The numbers that follow are not calculations or measurements: all are machine-learned estimates of what the specified method would give. Some random noise has been added.

The ML-DFT-r2SCAN data give the segregation energy (negative when the best interface site is more stable than a site inside the semiconductor) for one Pt atom in an interstitial position at the interface that Si(111) forms with ScPd₃ (relaxed from COD 1523568) (remark: an idealized interface) as -2.7 eV.
Using ML-DFT-HSE06, we find that the E_bind (neutral pair from neutral constituents, positive if bound) for a vacancy of O next to Sb on Ge's site in alpha-quartz GeO2 (P3121) is 1.5 eV.
The entry for C on O's site next to interstitial C in MgO (Fm-3m) records the ML-DFT-HSE06 binding energy of the complex (energy released on pairing) for neutral pair from neutral constituents as about 4.91 eV.
The table lists the ML-DFT-HSE06 binding energy (positive if they attract) (between neutral defects) for a pair made of tellurium-site antimony and cadmium-site platinum in zinc-blende CdTe (F-43m) as 1.4 eV.
For a system consisting of a pair made of Li at an interstitial site and Pt at an interstitial site in diamond-cubic germanium (Fd-3m), the ML-DFT-HSE06 E_bind for neutral defects (positive = bound) is 1.3 eV.
According to ML-DFT-r2SCAN, the bulk-to-interface transfer energy (dopant energy at the best interface site minus that in the semiconductor) for an interface between SiO₁.₂₂N₀.₅₂ and Si(001) containing vanadium at an interstitial site (remark: an idealized interface; a learned potential made the glass) equals -0.4 eV.
The ML-DFT-HSE06 value of the pairing energy (neutral pair from neutral constituents, energy cost of separating the pair) for B on Ge's site next to vanadium on Ge's site in diamond-cubic Ge (Fd-3m) is 1.0 eV.
Based on ML-DFT-r2SCAN, the relaxed adhesion energy (work per area to split the interface, minimized over which surface keeps the impurity) for an interface holding B at 7.4 atoms per nm² between AgMg(110) and ZrO₂(111) (baddeleyite structure) (remark: not checked against measurements) is estimated at 0.7 J/m².
Our ML-DFT-r2SCAN estimate of the minimum segregation energy (interface minus semiconductor interior, at the most favourable site) for the LaSi/Ge(001) interface with the P_Ge substitutional defect (remark: an idealized interface) is -2.2 eV.
[ML-DFT-r2SCAN] The impurity-modified work of separation for an interface holding C at 4.8 atoms per nm² between Tl(0001) and Pd₂Si(0001) (Fe2P type) (remark: not checked against measurements) is 1.0 J/m².
With exchange and correlation described by ML-DFT-HSE06, the association energy for neutral defects (isolated defects minus complex) for a vacancy–Y defect pair (V(O)–Y(Si)) in sinoite (Si2N2O) is about 3.5 eV.
